ML estimates for real and hypothetical materials (not calculations)

We ran ML-HSE06 with spin-orbit coupling on KSn₂I₄Br (space group No. 14) and found that its estimated band gap E_g is 2.45 eV. We ran ML-HSE06 on LiSi₂As₃ (space group No. 9) and found that its estimated band gap E_g is 1.22 eV. We ran ML-HSE06 on ordered Sr₀.₅Ca₀.₅Rh₂ (space group No. 216) and found that its estimated band gap E_g is 0.00 eV. When Ba₆RhS (space group No. 148) is calculated with ML-HSE06, the estimated band gap E_g is 0.00 eV. We ran ML-HSE06 on SrCa2O3 (space group C2/m) and found that its estimated band gap E_g is 5.09 eV. When YScBi₂S₂O₁₀ (space group No. 9) is calculated with ML-HSE06, the estimated band gap E_g is 3.70 eV. We ran ML-HSE06 on Nd₂Tl₈O₁₅ (space group No. 13) (remark: 4f levels left out) and found that its estimated band gap E_g is 1.07 eV. We ran ML-DD-r²SCANH with spin-orbit coupling on CdAl₂Se₄ (space group No. 82) and found that its estimated band gap E_g is 3.62 eV. We ran ML-HSE06 on AgCdGeO₃(OH) (space group No. 4) and found that its estimated band gap E_g is 2.15 eV. When K₂NaTlGe₂O₆ (space group No. 2) is calculated with ML-HSE06, the estimated band gap E_g is 4.35 eV. When Ba3SrCu2Pd2F16 (space group P21/m) is calculated with ML-HSE06, the estimated band gap E_g is 3.61 eV. When Ni₅Sn₃(CN₂)₂N₆ (space group No. 166) is calculated with ML-HSE06, the estimated band gap E_g is 1.91 eV.